Machine-learning estimates, not calculations

Compound, Case, Method, Pair binding energy for Fermi level in the middle of the gap (energy released on pairing) [eV]
α-GaN, pair made of a Zn-for-Ga substitution and a Nb-for-Ga substitution, ML-predicted HSE06, 1.1